Na3Hf4Ta2N9 [C2/m] / ML-DFT-r2SCAN / modulus of rigidity 116 GPa
WV [P6_3mc] / ML-PBEsol + spin-orbit coupling / electron-phonon resistivity at 300 K 16.7 micro-ohm cm
CaMgAl2 [I4/mmm] / ML-DFT-r2SCAN / estimated band gap E_g 0.00 eV
AgYZr2Te6 [P-31m] / ML-DFT-r2SCAN / estimated band gap E_g 0.30 eV
glassy Sn0.89B0.11O1.945 / ML-r2SCAN+rVV10 (remark: a learned potential made the glass) / energy of formation -1.78 eV atom⁻¹
Nb(110)/V2O5(001) Schottky contact / ML-r2SCAN+rVV10 with HSE06 band edges (remark: this method failed a lab check) / Schottky barrier Φ_n 0.22 eV
glassy Sb0.56Te0.1Se0.34 / ML-r2SCAN+rVV10 (remark: a learned potential made the glass) / E 23.9 GPa
amorphous Sb89Y11 oxide / ML-DFT-r2SCAN (remark: a learned potential made the glass) / static relative permittivity ε_r 15.2
junction between GaAs and Sn0.0625Ge0.9375 grown on GaAs(001) / ML-HSE06 + spin-orbit coupling (remark: this method failed a lab check) / conduction-band edge of Ge0.9375Sn0.0625 above that of GaAs -0.07 eV
NbNi3 contact on GaN(10-10) / ML-DFT-r2SCAN / interfacial energy σ 1.56 J/m^2
Fm-3m NaCl(100) on R-3c AlF3(10-14) / ML-r2SCAN+rVV10 with HSE06 band edges / valence-band edge of NaCl above that of AlF3 4.11 eV
LiCuGa2S4 [I-4] / ML-DFT-r2SCAN / r2SCAN electronic dielectric constant 5.92